Estimated by a model fitted to DFT

1. cubic InP (F-43m), single Cu atom replacing In and substitutional P on the In site on neighbouring sites: estimated HSE06 binding energy with pair and constituents neutral 2.54 eV
2. sphalerite-type CdTe, Nb_Cd-Cl_i complex: ML-HSE06 binding energy (positive if they attract) (Fermi level at mid-gap) 0.6 eV
3. orthorhombic Si2N2O, C_i-K_i complex: ML-predicted HSE06 stabilization energy of the pair in C_i(-2) + K_i(+1) → C_i–K_i(-1) 2.88 eV
4. Hf0.5Zr0.5O2 in hafnia's polar orthorhombic form, with Hf and Zr in alternate (001) planes, N_O-Co_i complex: ML-predicted HSE06 charge-conserving binding energy for N_O(-1) + Co_i(+1) → N_O–Co_i(0) 0.54 eV